Estimates, from a fitted model

# ML-estimated Young's modulus E [GPa]; ML-estimated Debye θ [K]
V8Hf2C9N, 408, 714
Fe0.8Ru1.2PbC, 125, 237
Bi2Eu3, 52, 161
TiGe1.91Al0.09, 197, 446
CoB2, 343, 801
Al0.66Co1.34, 194, 473
C5CuHfNbTaV (Fm-3m), 365, 545
NbGa3O7, 181, 497
Ti2AlC0.62N0.38, 285, 720
Zr3Ti2Ge2N3, 285, 502
Li2CuPt2, 109, 258
Pt3.17Rh0.83, 202, 260
Rb0.95Cs0.05, 1.98, 54.4
KVF4, 63, 364
CoV, 187, 415
MnC4O6 (Pnnm, No. 58), 40.1, 344